Estimated by a model fitted to DFT

We ran estimated r2SCAN+rVV10 on Pm-3m TmTl(111) on a Fm-3m Li3Sb(111) substrate (remark: this method failed a lab check: work of separation) and found that its separation work is 1.2 J m⁻².